Estimates for ideal, clean interfaces

interface between Tl(0001) and YF3(001) (β-YF3 type) | ML-r²SCAN+rVV10 (remark: this method failed a lab check: a work of adhesion's change between two substrates) | work of separation 0.4 J/m²
P63/mmc MoS2(0001)/P42/m La2Pd2O5(110) interface | ML-r²SCAN+rVV10 | work of separation 0.6 J/m²
Fm-3m TbAs(100)/Pm-3m MgAu(111) interface | ML-r²SCAN+rVV10 | work of separation 1.3 J/m²
Im-3m Ta(110) on P-1 Fe3Al2Si3(001) | ML-r²SCAN+rVV10 (remark: this method failed a lab check: work of separation) | work of separation 4.1 J/m²
P6/mmm SrPd5(10-10)/Pm-3m RuAl(110) interface | ML-r²SCAN+rVV10 | work of separation 3.8 J/m²
P4132 Mo3Al2C(110)/P4132 Ta3Al2C(110) interface | ML-r²SCAN+rVV10 | work of separation 5.8 J/m²
Fe(110) on KTaO3(110) (cubic perovskite structure) | ML-r²SCAN+rVV10 (remark: this method failed a lab check: a work of adhesion's change between two substrates) | work of separation 1.2 J/m²
I4/mcm Ta2Ni(110)/Pm-3m Ni3Si(110) interface | ML-r²SCAN+rVV10 | work of separation 5.8 J/m²
R32 Ni3Se2(10-11)/Cmcm TaB(111) interface | ML-r²SCAN+rVV10 | work of separation 2.5 J/m²
Fm-3m LaH2(110) on P-6m2 TaN(10-11) | ML-r²SCAN+rVV10 | work of separation 2.4 J/m²
Cmcm YSi(010)/P63/mcm Y5Si3(0001) interface | ML-r²SCAN+rVV10 | work of separation 1.9 J/m²
Pmc21 AlInN2(010) [wurtzite (10-10)]/4H SiC(11-20) interface | ML-r²SCAN+rVV10 | work of separation 2.6 J/m²
I41md TaP(101)/R-3m Ti5Al2C3(0001) interface | ML-r²SCAN+rVV10 | work of separation 4.3 J/m²
P4/mmm BaNb4O6(001) on I4/mcm Ta2B(211) | ML-r²SCAN+rVV10 | work of separation 2.3 J/m²
Fd-3m YRh2(100)/R-3m BaTiF6(10-10) interface | ML-r²SCAN+rVV10 (remark: this method failed a lab check: work of separation) | work of separation 0.9 J/m²
Imma BaAg2(011)/Pm-3m YZn(100) interface | ML-r²SCAN+rVV10 | work of separation 1.6 J/m²
interface between Pb(001) and Ti-terminated Ti2AlN(0001) (211 MAX type) | ML-r²SCAN+rVV10 (remark: this method has passed no lab check, and failed one on pairs that react) | work of separation 2.6 J/m²
P42/n Zr3Ge(100)/P4/nmm SnO(001) interface | ML-r²SCAN+rVV10 (remark: this method failed a lab check: work of separation) | work of separation 1.6 J/m²
P63/mmc Ti2GaN(0001)/Pm-3m ScAl3(111) interface | ML-r²SCAN+rVV10 | work of separation 4.4 J/m²
P-6m2 MoC(11-20)/Fm-3m LiCl(100) interface | ML-r²SCAN+rVV10 (remark: this method failed a lab check: work of separation) | work of separation 0.5 J/m²
Pm-3m NdCd(110)/Pm-3m BaSnO3(100) interface | ML-r²SCAN+rVV10 (remark: this method failed a lab check: work of separation) | work of separation 2.4 J/m²
P6/mmm TiB2(10-11)/I4/mmm MoSi2(101) interface | ML-r²SCAN+rVV10 | work of separation 3.2 J/m²
Pmc21 AlInN2(010) [wurtzite (10-10)]/P4/nmm SrTiN2(001) interface | ML-r²SCAN+rVV10 | work of separation 1 J/m²
P21/m TiS3(10-1)/P-4m2 InGaAs2(100) [zincblende (110)] interface | ML-r²SCAN+rVV10 | work of separation 0.3 J/m²